Output of a DFT surrogate

We ran ML-r²SCAN+rVV10 on As2B3P in Cmc2_1 (at 300 K) and found that its ω at 90% κph accumulation is 200 cm^-1. We ran ML-r²SCAN+rVV10 on As2Ga4SeSn in I-42m (at 300 K) and found that its ω at 90% κph accumulation is 101 cm^-1. When B2Cl4Ni2O18PY in I-4 (at 300 K) is calculated with ML-r²SCAN+U, the ω at 90% κph accumulation is 201 cm^-1. When LiBaSb in P63/mmc (at 300 K) is calculated with ML-r²SCAN+rVV10, the ω at 90% κph accumulation is 86 cm^-1.